rhombohedral LaScAl6 in R3m | ML-r2SCAN meta-GGA | reflectivity at 550 nm: 62.1 %